Approximate values from a learned model for materials that may not exist (not first-principles results)

formula & symmetry & method & result \\
\hline
C₃H₈N₂Sn₂ & #14 & ML-r2SCAN+rVV10 & average volume per atom 11.2 Å3/atom \\
Sc2Ti6O & P-3m1 & ML-r2SCAN meta-GGA & binding energy per atom relative to free atoms (SOC included) 4.93 eV per atom \\
Fddd TiSi2(001) on I4/mmm WSi2(101) & - & ML-r2SCAN+rVV10 & minimum atom–atom distance between film and substrate 2.32 Å \\
Ge4H5AgN4S2 & P-1 & ML-r2SCAN meta-GGA & r2SCAN band gap before spin-orbit correction 2.28 eV \\